Learned estimates of DFT results for materials that may not exist (not first-principles results)

formula	symmetry	functional	ε2^inter(0.5 eV)
monoclinic Ce2Ti6InSi	C2	ML-r2SCAN meta-GGA	70
monoclinic Ca2Ga2Sn2Rh3	C2/m	ML-r2SCAN meta-GGA	56
tetragonal Pt3CaMg8	I4/mmm	ML-r2SCAN meta-GGA	91
monoclinic Pr2Ir3Ge5	C2/m	ML-r2SCAN meta-GGA	47
rhombohedral Mg2In9Sb3C4	R-3m	ML-r²SCAN+rVV10	24.5
trigonal V8Nb4Ti	P31m	ML-r2SCAN meta-GGA	106
tetragonal Be2VOsPd	P4/mbm	ML-r2SCAN meta-GGA	48
Ti2TaPd8	C2/m	ML-r2SCAN meta-GGA	61
monoclinic Al6ZnIn2Ni3	P2/m	ML-r2SCAN meta-GGA	89
Pd3Si2S	Cmc21	ML-r2SCAN meta-GGA	30.3
monoclinic EuPtTiTe5	Pm	ML-r2SCAN meta-GGA	22.9
monoclinic Ag2Ni2In5	C2/m	ML-r2SCAN meta-GGA	85
orthorhombic MoSb2	Pnnm	ML-r2SCAN meta-GGA	13.7
orthorhombic YZrZn4	Immm	ML-r2SCAN meta-GGA	49
monoclinic Ti4V2Pt3S18	C2/m	ML-r2SCAN meta-GGA	7.7
cubic Cu3Ag2Pd15Rh20	P-43m	ML-r2SCAN meta-GGA	193